Output of a DFT surrogate for possibly hypothetical materials

We ran ML-r2SCAN on Ca6Zn7Si14 (space group R-3m, #166) and found that its modulus of rigidity is 48.6 GPa. When NaCa2PuO6 (space group Fm-3m, #225) is calculated with ML-r2SCAN, the CBM effective mass is 15.8 m_e. We ran ML-r2SCAN on SrRu2Te5 (space group I4/mcm, #140) and found that its B_0 is 55 GPa. We ran ML-r2SCAN with HSE06 band edges on a ruthenium-site vacancy in Sr4La6Te5Ru2S15 (space group Pca21, #29) (remark: further charges may be stable) and found that its trap level E_t − E_v (0/-) is 0.51 eV. When Ca3TiFeB8Pb3O24 (space group P2/m, #10) is calculated with ML-r2SCAN, the effective hole mass is 17.7 m_e. We ran ML-r2SCAN+rVV10 on In2SnO5 (space group P1, #1) and found that its B_0 is 171 GPa. When a LaCu2/InGaAs2(001) stack is calculated with ML-r2SCAN with HSE06 band edges (remark: this method failed a lab check), the electron barrier height is -0.40 eV. We ran ML-r2SCAN on Ti3Zn2In2 (space group Cmmm, #65) and found that its plasma energy is 2.31 eV.